BiAs3S6 [Cm], Bi vacancy by ML-r2SCAN+rVV10 with HSE06 band edges (remark: further charges may be stable) → (1-/0) CTL above the VBM 0.3 eV
tetragonal SrGe$_{2}$P$_{2}$ [P4$_{2}$mc, #105], Sr vacancy (V$_{Sr}$) by ML-r2SCAN with HSE06 band edges (remark: further charges may be stable) → (1-/0) CTL above the VBM 0.0 eV
As2Te3 [C2/m], P on As's site by ML-hybrid DFT (HSE06) (remark: further charges may be stable) → (1-/0) CTL above the VBM 0.7 eV
rhombohedral MgSn(BO$_{3}$)$_{2}$ [R$\bar{3}$, #148], substitutional N impurity at the O site (N$_{O}$) by ML-DD-RSH-CAM (remark: further charges may be stable) → (1-/0) CTL above the VBM 4.9 eV
Be2Ge2AsP3 [C2], N on P's site by ML-r2SCAN with HSE06 band edges (remark: further charges may be stable) → (1-/0) CTL above the VBM 1.5 eV
BaZrN2 [P4/nmm], K on Ba's site by ML-hybrid DFT (HSE06) (remark: further charges may be stable) → (1-/0) CTL above the VBM 0.0 eV
Ba5Sb4 [Cmce], C on Sb's site by ML-r2SCAN+rVV10 with HSE06 band edges (remark: further charges may be stable) → (1-/0) CTL above the VBM 0.4 eV
monoclinic Mg$_{3}$Se$_{2}$S [Cc, #9], substitutional I impurity at the S site (I$_{S}$) by ML-DD-RSH-CAM (remark: further charges may be stable) → (1-/0) CTL above the VBM 4.6 eV